Machine-learning estimates, not calculations

Compound, Functional, Remark, Interfacial work of separation [J/m2]
V6Si5(011)/Sb(0001) interface, estimated r2SCAN+rVV10, -, 1.5
Pnma GdScO3(100) on Fm-3m CaF2(110), estimated r2SCAN+rVV10, -, 1.3
monoclinic MoO2(10-1)/Li2O(111) interface, estimated r2SCAN+rVV10, this method failed a lab check: work of separation, 0.6
Pt6Si5(001)/BaAg5(10-10) interface, estimated r2SCAN+rVV10, -, 2
V5Si3(100)/hexagonal YSi2(11-20) interface, estimated r2SCAN+rVV10, -, 3.3
PrH2(110)/ZrPtGe(100) interface, estimated r2SCAN+rVV10, -, 2.2
P4/mmm TiAl(110) on Fm-3m K2O(111), estimated r2SCAN+rVV10, this method failed a lab check: work of separation, 0.5
CuAu(110)/ScGe(010) interface, estimated r2SCAN+rVV10, -, 2.3
Fm-3m Na2O(111) on R-3m RbLuO2(0001), estimated r2SCAN+rVV10, -, 0.5
Al(001) on PtCoO2(01−12) (delafossite structure), estimated r2SCAN+rVV10, "this method has passed no lab check, and failed one on pairs that react", 3
Sm(0001)/CuGaS2(101) interface, estimated r2SCAN+rVV10, this method failed a lab check: work of separation, 2.5
MnPt(110)/SiO2(100) [I-42d] interface, estimated r2SCAN+rVV10, this method failed a lab check: work of separation, 1.9